Neural-network predictions (not simulated directly).

Crystal & Space group & Functional & Mass per unit volume [g/cm3] \\
\hline
Cu2Zr7S9 & P-31m & ML-r²SCAN & 5.3 \\
CaGe$_{4}$Se$_{5}$ & R$\bar{3}$m & ML-r²SCAN+rVV10 & 5.2 \\
La5Th3Ge6 & R3 & ML-r²SCAN & 7.6 \\
GaPSe$_{3}$ & Cmc2$_{1}$ & ML-rev-vdW-DF2 & 4.8 \\
Sr15Ga16CO40 & P1 & ML-r²SCANh & 4.8 \\
BSn & P6$_{3}$mc & ML-r²SCAN+rVV10 & 6.1 \\
InPo & Pnnm & ML-r²SCAN+rVV10 & 7.5 \\
B$_{28}$Mg$_{3}$Si$_{6}$ & Cmm2 & ML-r²SCAN & 2.5 \\
B$_{3}$HfTa$_{2}$ & P6$_{3}$/mcm & ML-r²SCAN & 13 \\
RhY & Pm$\bar{3}$m & ML-r²SCAN & 8.1 \\
Li2CdTiO4 & Pmn21 & ML-HSE06 & 4.1 \\
Li$_{2}$Sb$_{9}$Zr$_{7}$ & P3m1 & ML-PBEsol & 6.8 \\